ML estimates.

[ML-r2SCAN+SOC] K5CsF6 in C2/m: valence spin splitting coefficient α = 0.0000 eV Å
[ML-r2SCAN+SOC] ZnSn5Te6 in C2/m: valence spin splitting coefficient α = 0.0000 eV Å
[ML-r2SCAN+SOC] TiNb2MoO10 in P2_1/m: valence spin splitting coefficient α = 0.0000 eV Å
[ML-r2SCAN+SOC] Rb2Tl2SrBr6 in C2/m: valence spin splitting coefficient α = 0.0000 eV Å
[ML-r2SCAN+SOC] Sr5CaSe6 in C2/m: valence spin splitting coefficient α = 0.0000 eV Å
[ML-r2SCAN+SOC] Tl4PoCl6 in Cmcm: valence spin splitting coefficient α = 0.0000 eV Å
[ML-r2SCAN+SOC] Si6H6F4N4O8 in P21/c: valence spin splitting coefficient α = 0.0000 eV Å
[ML-r2SCAN+SOC] CdPdF4 in I4/mcm: valence spin splitting coefficient α = 0.0000 eV Å
[ML-r2SCAN+SOC] Ba2V6Cd4O21 in P-1: valence spin splitting coefficient α = 0.0000 eV Å
[ML-r2SCAN+SOC] MoS2(TeS3) in Cc: valence spin splitting coefficient α = 0.1019 eV Å
[ML-r2SCAN+SOC] LiH3F4 in R-3c: valence spin splitting coefficient α = 0.0000 eV Å
[ML-r2SCAN+SOC] TeS2 in I41/a: valence spin splitting coefficient α = 0.0000 eV Å
[ML-r2SCAN+SOC] AsNO5 in C2/c: valence spin splitting coefficient α = 0.0000 eV Å
[ML-r2SCAN+SOC] Sc28TaGeB7N38 in C2/m: valence spin splitting coefficient α = 0.0000 eV Å
[ML-r2SCAN+SOC] RbNaCd3Rh2Br12 in P-1: valence spin splitting coefficient α = 0.0000 eV Å
[ML-r2SCAN+SOC] BaZr(PO4)2 in P-1: valence spin splitting coefficient α = 0.0000 eV Å
[ML-r2SCAN+SOC] TlB5O8 in Pnma: valence spin splitting coefficient α = 0.0000 eV Å
[ML-r2SCAN+SOC] Rb2BeCl4 in P21/m: valence spin splitting coefficient α = 0.0000 eV Å
[ML-r2SCAN+SOC] Ba2CaZn3F12 in R-3m: valence spin splitting coefficient α = 0.0000 eV Å
[ML-r2SCAN+SOC] C8H6Se2S6 in P2_1/c: valence spin splitting coefficient α = 0.0000 eV Å
[ML-r2SCAN+SOC] Sr3BiP in P2_1/c: valence spin splitting coefficient α = 0.0000 eV Å
[ML-r2SCAN+SOC] Mg12Tl6Te9Se8 in C2/m: valence spin splitting coefficient α = 0.0000 eV Å
[ML-r2SCAN+SOC] K2Bi2S3F2 in C2/m: valence spin splitting coefficient α = 0.0000 eV Å
[ML-r2SCAN+SOC] Rb2ScNpTe4 in P2/m: valence spin splitting coefficient α = 0.0000 eV Å
[ML-r2SCAN+SOC] C12H7BrN2O2Se in P21: valence spin splitting coefficient α = 0.0972 eV Å
[ML-r2SCAN+SOC] DyTa(Mn2O7)2 in P2_1/c: valence spin splitting coefficient α = 0.0000 eV Å
[ML-r2SCAN+SOC] AgMnAlO4 in Imma: valence spin splitting coefficient α = 0.0000 eV Å
[ML-r2SCAN+SOC] TlGdGeS4 in P2_1/m: valence spin splitting coefficient α = 0.0000 eV Å
[ML-r2SCAN+SOC] Cs2SrTeSe4 in P2/m: valence spin splitting coefficient α = 0.0000 eV Å
[ML-r2SCAN+SOC] CuC5NH3O4 in I4mm: valence spin splitting coefficient α = 0.0735 eV Å
[ML-r2SCAN+SOC] ordered RbNa0.5Li0.5Te in Ibam: valence spin splitting coefficient α = 0.0000 eV Å
[ML-r2SCAN+SOC] PbF4 in P21/c: valence spin splitting coefficient α = 0.0000 eV Å